Estimates, from a fitted model

# ML-estimated fundamental gap [eV]; ML-estimated average volume per atom [Å³]; ML-estimated Debye θ [kelvin]; ML-estimated modulus of elasticity [gigapascals]; ML-estimated melting point [kelvins]
Gd₂.₂Sc₁.₈S₆ | 2.03, 21.4, 310, 94, 1764
Tm2Al6CdTe4Se9 | 2.30, 28.0, 200, 44.1, 1369
SrHf₀.₅₃Ti₀.₄₇O₃ (Pm3̄m, No. 221) | 3.49, 12.83, 490, 261, 2650
Cs₃.₉Rb₀.₁HgHSe₄O₀.₅ | 1.78, 35.1, 110, 17.6, 740
Ga₁.₉Cu₀.₁S₂.₉₅ | 2.63, 21.4, 310, 65, 1365
La₃GdNbTaO₁₁ | 4.15, 14.13, 410, 167, 2203
LiS₂Tm (R3̄m, No. 166) | 3.62, 20.0, 310, 83, 1848
Sr2V2(SO5)3 | 2.50, 12.69, 410, 83, 1208
Zn₀.₉₈Ba₀.₀₂TiO₃ | 3.66, 10.48, 540, 201, 1642
NdHo₃S₆ | 2.31, 22.8, 280, 92, 1912
Pb₃S₄InCl | 1.69, 25.2, 180, 51, 1068
NiFe₁.₇₃Al₀.₂₇O₄ | 2.06, 10.14, 570, 191, 1761
AlIn₂Sb₃ (I4̄m2, No. 119) | 0.77, 32.2, 230, 62, 905
C2/c NaK3Cr2Te8 | 0.65, 34.8, 130, 17.2, 799
In₀.₅P₀.₅Ga₀.₂₂As₀.₇₈ | 0.85, 22.9, 260, 75, 1021
Zn₀.₉₉Cd₀.₀₁Te | 2.26, 28.2, 220, 60, 1499
Sr2Sc4H2O9 | 5.20, 11.81, 530, 168, 1890
AgAsNb₅O₂₉Y₉ | 3.76, 12.65, 460, 168, 1945
LuScO₃ (lutetium scandium oxide) | 5.90, 12.04, 490, 235, 2445
Al₂GeBr₂ (P3̄m1, No. 164) | 1.86, 26.8, 200, 31.0, 816
AgH | 2.02, 11.25, 230, 52, 696
Ta₀.₈₅Nb₀.₁₅Br₅ (C2/m, No. 12) | 2.16, 31.0, 110, 17.2, 556
CdIn₀.₀₄Ga₁.₉₆S₄ | 3.43, 22.5, 280, 61, 1363
MgCu₂GeTe₄ | 0.98, 27.8, 220, 52, 979
RbYbSiS4 | 2.35, 24.9, 220, 40.1, 1329
LuB₂.₇₆C₀.₂₄H₁₂ | 6.04, 10.26, 310, 25.1, 596
LuTeBr | 2.29, 33.0, 160, 37.5, 1503
Na₀.₈₅Rb₀.₁₅AlTe₂ (I4/mcm, No. 140) | 2.44, 30.1, 170, 30.5, 1079
V₂.₅₅Fe₀.₄₅O₅ (C2/c, No. 15) | 0.72, 10.40, 570, 183, 1655
CsTb₀.₃Gd₀.₇CdSe₃ | 2.66, 31.5, 160, 36.1, 1419
CoMnTeO₆ | 1.50, 10.51, 510, 198, 1361
Cu4Ru3O10 | 0.47, 10.28, 410, 155, 1332